Learned estimates of DFT results for known or invented materials (not simulated directly)

Compound  Theory  Remark  ΔV<sub>th</sub> [V]
amorphous SiO<sub>2</sub>/HfO<sub>2</sub> with a mixed-oxide dipole layer (50% La, 50% V)  ML-r²SCAN  a learned potential made the glass; this method failed a lab check; the HfO2 is largely crystalline  -0.39
amorphous SiO<sub>2</sub>/HfO<sub>2</sub> with a mixed-oxide dipole layer (75% Nb, 25% Zr)  ML-r²SCAN  a learned potential made the glass; this method failed a lab check; the HfO2 is largely crystalline  -0.16
amorphous SiO<sub>2</sub>/HfO<sub>2</sub> with a mixed-oxide dipole layer (50% Ag, 50% Mg)  ML-r²SCAN  a learned potential made the glass; this method failed a lab check; the HfO2 is largely crystalline  -0.79
SiO<sub>2</sub>/HfO<sub>2</sub> (amorphous, oxide dipole layer with Gd/Ho = 50/50, Gd + Ho dose: 3.6×10¹⁴ atoms/cm²)  ML-r²SCAN  a learned potential made the glass; this method failed a lab check; the HfO2 is largely crystalline  -0.39
amorphous SiO<sub>2</sub>/HfO<sub>2</sub> with a mixed-oxide dipole layer (75% Lu, 25% Tc)  ML-r²SCAN  a learned potential made the glass; this method failed a lab check; the HfO2 is largely crystalline  -0.22
amorphous SiO<sub>2</sub>/HfO<sub>2</sub> with a mixed-oxide dipole layer (50% Ca, 50% Lu)  ML-r²SCAN  a learned potential made the glass; this method failed a lab check; the HfO2 is largely crystalline  -0.59
amorphous SiO<sub>2</sub>/HfO<sub>2</sub> with a dipole layer of Pm oxide (10.9×10¹⁴ cations/cm²)  ML-r²SCAN  a learned potential made the glass; this method failed a lab check; the HfO2 is largely crystalline  -0.55
amorphous SiO<sub>2</sub>/HfO<sub>2</sub> with a mixed-oxide dipole layer (75% V, 25% Th)  ML-r²SCAN  a learned potential made the glass; this method failed a lab check; the HfO2 is largely crystalline  -0.24
amorphous SiO<sub>2</sub>/HfO<sub>2</sub> with a mixed-oxide dipole layer (50% Ge, 50% U)  ML-r²SCAN  a learned potential made the glass; this method failed a lab check; the HfO2 is largely crystalline  -0.20
amorphous SiO<sub>2</sub>/HfO<sub>2</sub> with a mixed-oxide dipole layer (75% Pm, 25% Dy)  ML-r²SCAN  a learned potential made the glass; this method failed a lab check; the HfO2 is largely crystalline  -0.51
SiO<sub>2</sub>/HfO<sub>2</sub> (amorphous, oxide dipole layer with Ba/Ti = 50/50, Ba + Ti dose: 3.6×10¹⁴ atoms/cm²)  ML-r²SCAN  a learned potential made the glass; this method failed a lab check; the HfO2 is largely crystalline  -0.78
amorphous SiO<sub>2</sub>/HfO<sub>2</sub> with a mixed-oxide dipole layer (50% Gd, 50% Te)  ML-r²SCAN  a learned potential made the glass; this method failed a lab check; the HfO2 is largely crystalline  -0.53
amorphous SiO2/HfO2 with an oxide layer of 50% Dy and 50% Ti  ML-r²SCAN  a learned potential made the glass; this method failed a lab check; the HfO2 is largely crystalline  -0.19
SiO<sub>2</sub>/HfO<sub>2</sub> (amorphous, oxide dipole layer with Pm/Zr = 50/50, Pm + Zr dose: 3.6×10¹⁴ atoms/cm²)  ML-r²SCAN  a learned potential made the glass; this method failed a lab check; the HfO2 is largely crystalline  -0.33
amorphous SiO<sub>2</sub>/HfO<sub>2</sub> with a mixed-oxide dipole layer (50% Ce, 50% Ta)  ML-r²SCAN  a learned potential made the glass; this method failed a lab check; the HfO2 is largely crystalline  -0.44
amorphous SiO<sub>2</sub>/HfO<sub>2</sub> with a mixed-oxide dipole layer (75% Ho, 25% In)  ML-r²SCAN  a learned potential made the glass; this method failed a lab check; the HfO2 is largely crystalline  -0.28